Estimated by a model fitted to DFT

Q: What does ML-predicted r2SCAN give for C on interstitial sites, q = -2 in ZnO (wurtzite)?
A: The migration enthalpy is 1.44 eV.

Task: estimate the estimated hybrid DFT (HSE06) result for a complex of an interstitial vanadium atom and an interstitial vanadium atom in diamond cubic elemental silicon (remark: shallow levels aren't counted).
Answer: (0/+1) defect level above the top of the valence band 0.73 eV

Task: estimate the ML-predicted HSE06 result for a Ta_Ga substitution beside Mn at a Ga site in wurtzite GaN (remark: shallow levels aren't counted).
Answer: location of ε(+1/0) above the valence band edge 2.84 eV

Task: estimate the ML-predicted HSE06 result for the nearest-neighbour pair of I on the O sublattice and a single F interstitial in cubic Y2O3 (Ia-3).
Answer: binding energy (positive if they attract) (Fermi level at the conduction band's bottom) 0.33 eV

Q: What does ML-HSE06 give for a nearest-neighbor pair of a V_Si vacancy and phosphorus at a silicon site in 4H-SiC (remark: shallow levels aren't counted)?
A: The -2/-3 level below the conduction band minimum is 0.35 eV.

Task: estimate the ML-HSE06 result for a single Ni interstitial paired with interstitial N at nearest-neighbour distance in monoclinic HfO2 (remark: shallow levels aren't counted).
Answer: transition level below conduction band (0/-1) 2.33 eV

Q: What does surrogate HSE06 give for the B_Ge-O_Ge complex in α-Ge (remark: shallow levels aren't counted)?
A: The ε(+1/0) − E_V is 0.38 eV.

Q: What does ML-predicted HSE06 give for Hf on Mg's site next to a vacancy of O in rock-salt MgO?
A: The pair binding energy at total charge +3 is -1.07 eV.

Task: estimate the ML-estimated HSE06 result for Si_O with a neighbouring V_O with charge 0 in ZrO2 (P42/nmc) (tetragonal).
Answer: energy barrier for diffusion (excluding formation) 2.84 eV

Q: What does ML-predicted r2SCAN give for the Cl_As–V_As complex carrying total charge +3 in GaAs (F-43m) (zinc-blende)?
A: The activation energy for migration is 2.35 eV.

Q: What does surrogate HSE06 give for substitutional Be on the Al sublattice next to Mo on the Al site in theta-Al2O3?
A: The reaction energy gain for Be_Al(-1) + Mo_Al(-1) → Be_Al–Mo_Al(-2) is -0.3 eV.

Task: estimate the ML-HSE06 result for a nearest-neighbor pair of a Be atom at an interstitial site and a Zn_B substitution in cubic BN.
Answer: binding energy (positive if they attract) (between neutral defects) 4.68 eV

Task: estimate the ML-predicted r2SCAN result for Sb(i) in charge state +5 in SiO2 (P3221) (α-quartz).
Answer: rate-limiting migration barrier 1.56 eV

Task: estimate the ML-estimated HSE06 result for substitutional beryllium on the silicon sublattice next to an oxygen atom at an interstitial site in orthorhombic Si2N2O (remark: shallow levels aren't counted).
Answer: thermodynamic +1/0 level above the valence band 0.58 eV

Task: estimate the ML-estimated HSE06 result for a nearest-neighbor pair of substitutional P on the Zn sublattice and a Fe_Ga substitution in InGaZnO4 (P2/m) (an ordered alloy) (remark: shallow levels aren't counted).
Answer: +2/+1 level, VBM-referenced 2.54 eV

Task: estimate the ML-HSE06 result for the first-neighbour pair formed by substitutional Lu on the Sn site and the P-on-O substitution in rutile SnO2.
Answer: binding energy of the neutral pair 1.89 eV